# Learned estimates of DFT results for real and hypothetical materials (not calculations)

Within ML-r2SCAN, tetragonal LaCu<sub>4</sub>SnAsC in No. 99 is found to have a visible light transmittance of a 10 nm film of 29.6 %.